Estimates, from a fitted model

# ML-estimated forbidden gap [eV]; ML-estimated shear modulus [GPa]; ML-estimated enthalpy of formation [eV/atom]; ML-estimated melting point T_m [K]; ML-estimated Debye characteristic temperature [kelvin]
Tl2Bi0.9Sb0.1P2S7 1.9, 11.4, -0.41, 830, 170
In₂Te₃AgCl [Fm-3m, no. 225] 1.4, 11.0, -0.50, 860, 140
CuSn(BO3)2 3.1, 72, -2.09, 1500, 560
CuGeS4Bi 1.3, 20.4, -0.40, 950, 240
Cu1.34Gd0.66O 2.2, 48.9, -1.75, 1600, 310
Tl4MnI6 2.7, 7.6, -0.69, 670, 100
Sn₀.₉₃Ge₀.₀₇Se 0.8, 17.9, -0.43, 960, 190
K₃TaSe₄ 2.7, 6.9, -1.27, 1100, 140